Hg3Pt50W7 in P4/mmm; ML-r²SCAN; reflectance (633 nm): 67.5 %
CsTe₂O₆ in No. 216; ML-r²SCAN; permittivity at 633 nm (ε2): 0.8
Si₆H₁₄Cl₂Na₂O₉S₂ in No. 15; ML-r2SCAN with spin–orbit coupling; r2SCAN gap with the coupling: 5.14 eV
AgFe₂F₁₂ in No. 2; ML-r2SCAN+rVV10; predicted gap slope with log volume: 0.22 eV
ordered Na₃CuAu₂Se₁.₅S₁.₅ in No. 38; ML-r²SCAN; widest phonon gap: 38 cm-1
BaSr₉Ca₂ in No. 123; ML-r²SCAN; rms Fermi velocity: 3.02 ×10⁵ m/s
GaAs in No. 186, Ag(Ga) defect; ML-r2SCAN with HSE06 band edges (remark: further charges may be stable); transition level below conduction band (+1/0): 1.50 eV
YBr3 in R-3; ML-r2SCAN+U+rVV10; vibrational free energy (298 K): -60 meV/atom